Within ML-r2SCAN+D3, Sb₂₈Se₅₈Te₁₄ glass (remark: a learned potential made the glass) is found to have an estimated gap without tail states of 1.00 eV.